Within ML-HSE, CdSrSb (001) in C2/m (from the bulk band edges) is found to have an E_vac − E_VBM of 3.2 eV.
HfAlAgO4 (100) in I-4 (from the bulk band edges) was studied in ML-r²SCAN, where its E_vac − E_VBM equals 7.0 eV.
Within ML-r²SCAN, NbCu2LiS4 (100) in I-4 (from the bulk band edges) is found to have an E_vac − E_VBM of 5.8 eV.
ordered BTe0.0625Se0.9375 (010) in Cm (from the bulk band edges) was studied in ML-r²SCAN, where its E_vac − E_VBM equals 5.3 eV.
V6Fe4Mn3O24 (001) in P-1 (from the bulk band edges) was studied in ML-HSE, where its E_vac − E_VBM equals 7.1 eV.
Within ML-r²SCAN, Sr3AsTe3 (10-14) in R-3 (from the bulk band edges) is found to have an E_vac − E_VBM of 4.4 eV.
Within ML-r²SCAN, the (110) surface of Lu12Zr10GeSiO42 in Cm (from the bulk band edges) is found to have an E_vac − E_VBM of 6.2 eV.
TaFeAcSrO6 (021) in P2_1 (from the bulk band edges) was studied in ML-r2SCAN+U, where its E_vac − E_VBM equals 3.8 eV.
Within ML-HSE, AgBSe2 (11-1) in C2/c (from the bulk band edges) is found to have an E_vac − E_VBM of 5.6 eV.
Within ML-HSE, Hg4MgSb6S14 (010) in Cm (from the bulk band edges) is found to have an E_vac − E_VBM of 6.3 eV.
Within ML-r²SCAN, La2SiO4S (110) in Pbcm (from the bulk band edges) is found to have an E_vac − E_VBM of 5.3 eV.
MgSbVO6 (0001) in P-31c (from the bulk band edges) was studied in ML-HSE, where its E_vac − E_VBM equals 9.0 eV.
SnP2O4 (010) in Cmm2 (from the bulk band edges) was studied in ML-r²SCAN, where its E_vac − E_VBM equals 5.9 eV.
Y6Ge3S14 (0001) in P3 (from the bulk band edges) was studied in ML-r²SCAN, where its E_vac − E_VBM equals 5.4 eV.
Within ML-r2SCAN+rVV10, Mo3SrS4 (011) in P-1 (from the bulk band edges) is found to have an E_vac − E_VBM of 4.4 eV.
Within ML-r²SCAN, orthorhombic perovskite yttrium scandate (101) (from the bulk band edges) is found to have an E_vac − E_VBM of 5.4 eV.
Within ML-r²SCAN, TiScYCaO6 (010) in Pc (from the bulk band edges) is found to have an E_vac − E_VBM of 6.7 eV.
The (012) surface of PtIn31Te16Se32 in Cm (from the bulk band edges) was studied in ML-HSE, where its E_vac − E_VBM equals 5.9 eV.
Within ML-HSE, a (100) slab of piemontite (Ca2MnAl2Si3O13H) (from the bulk band edges) is found to have an E_vac − E_VBM of 6.9 eV.
MgNaRbCl4 (001) in C2/c (from the bulk band edges) was studied in ML-HSE, where its E_vac − E_VBM equals 7.5 eV.
Within ML-HSE, Zn2Ba3O5 (211) in Pbcn (from the bulk band edges) is found to have an E_vac − E_VBM of 4.5 eV.
Within ML-r2SCAN+U, Ba2P2TeO9 (01-1) in P-1 (from the bulk band edges) is found to have an E_vac − E_VBM of 6.6 eV.
LiRb3P2O7 (100) in C222_1 (from the bulk band edges) was studied in ML-HSE, where its E_vac − E_VBM equals 6.2 eV.
The (001) surface of CaLaAuTe3 in P21/m (from the bulk band edges) was studied in ML-r²SCAN, where its E_vac − E_VBM equals 5.0 eV.